These notes report only estimates from a machine-learned model of what the named methods would give, not calculations or measurements. Some random noise has been added.

According to ML-estimated r²SCAN+rVV10, the work of separation after relaxation for Cu (111) on Ru-terminated RuSi (111) with N at an areal density of 8.8 nm^-2 trapped beneath the film (remark: this method has passed no lab check, and failed one on pairs that react) equals 1.9 J/m².
The ML-estimated DFT-HSE06 data give the pair binding energy (energy released on pairing) for neutral pair from neutral constituents for the Br-Zn pair (Br(O)–Zn(Ge)) in tetragonal GeO2 as 4.5 eV.
Applied to Se on Sb's site next to Se on Sb's site in zinc-blende GaSb (F-43m), ML-estimated DFT-HSE06 gives the E_bind for neutral pair from neutral constituents (energy released on pairing) as about 0.0 eV.
Note that the ML-estimated r²SCAN+rVV10 relaxed work of separation (cost per unit area of detaching the film, with the impurity on the more favourable face) for Pd (001)/polar orthorhombic hafnia-structured ZrO2 (110) with Zr at an areal density of 2.7 nm^-2 between film and substrate (remark: this method failed a lab check: a work of adhesion's change between two substrates) is 2.09 J/m².
Checked the ML-estimated DFT-HSE06 binding energy for neutral defects (isolated defects minus complex) for Cd on Si's site next to N on Si's site in diamond cubic Si (Fd-3m) and got 2.14 eV.
If ML-estimated DFT-r2SCAN is used for the MgGa2/Si (111) heterointerface hosting substitutional Sn on the Si site (remark: an idealized interface), the resulting dopant segregation energy is -0.4 eV.
The ML-estimated DFT-r2SCAN functional places the minimum segregation energy (interface minus semiconductor interior, at the most favourable site) for one In atom in place of a host Si atom at the plane of contact between ZrSi2 (C49) and Si (110) (remark: an idealized interface) at -1.67 eV.
What does ML-estimated DFT-HSE06 give for the E_bind (positive if bound) for neutral defects of the Se–Ag complex (Se_Te–Agᵢ) in zinc blende cadmium telluride? 0.0 eV.
